Approximate values from a learned model for real and hypothetical materials (not calculations)

[ML-r²SCAN+rVV10] NaLa6Co2HgPt in P-31m: single-crystal elastic constant C13 = 19 GPa
[ML-r²SCAN] TeAl5 in P6_322: single-crystal elastic constant C13 = 49 GPa
[ML-r²SCAN+rVV10] RbHg(CN)2S in Cmcm: single-crystal elastic constant C13 = 13 GPa
[ML-r²SCAN] Sc4CS3 in Cmmm: single-crystal elastic constant C13 = 66 GPa
[ML-r²SCAN+U] MnAsO2At in P-1: single-crystal elastic constant C13 = 19 GPa
[ML-r²SCAN] Sr2Pt3NiAl4 in P-4m2: single-crystal elastic constant C13 = 93 GPa
[ML-r²SCAN] Sc6ZnCu5 in Cmmm: single-crystal elastic constant C13 = 70 GPa
[ML-r²SCAN] NbV2C2Se2 in P-3m1: single-crystal elastic constant C13 = 34 GPa